Estimated by a model fitted to DFT

When LaSn₃(100) (Pm3̄m)/PdHg(111) (P4/mmm) is calculated with ML-r2SCAN+rVV10, the interface separation energy is 2.23 J/m^2. We ran ML-r2SCAN+rVV10 on Ti₃Ge(101) (I4̄)/Ni₂Ge(001) (Pnma) and found that its interface separation energy is 4.16 J/m^2. We ran ML-r2SCAN+rVV10 on Cu₃Ge(001) (Pmmn)/MgO(100) (Fm3̄m) (remark: this method failed a lab check: work of separation) and found that its interface separation energy is 0.72 J/m^2. We ran ML-r2SCAN+rVV10 on Ca(111) (Fm3̄m)/MgGeO₃(111̄) (C2/c) (remark: this method failed a lab check: work of separation) and found that its interface separation energy is 2.36 J/m^2. We ran ML-r2SCAN+rVV10 on TaN(101̄1) (P6̄2m)/ZnGeN₂(010) (Pna2₁) (remark: this method failed a lab check: work of separation) and found that its interface separation energy is 2.52 J/m^2. When NdPt₂(111) (Fd3̄m)/Tm(0001) (P6₃/mmc) is calculated with ML-r2SCAN+rVV10, the interface separation energy is 3.51 J/m^2. When La(001) bonded to Ca-terminated orthorhombic perovskite-structured CaSnO₃(010) is calculated with ML-r2SCAN+rVV10 (remark: this method failed a lab check: a work of adhesion's change between two substrates), the work of interfacial separation per unit area is 1.32 J/m^2. When FeAl₆(001) (Cmcm)/GeSb₂Te₄(0001) (R3̄m) is calculated with ML-r2SCAN+rVV10 (remark: this method failed a lab check: work of separation), the interface separation energy is 1 J/m^2.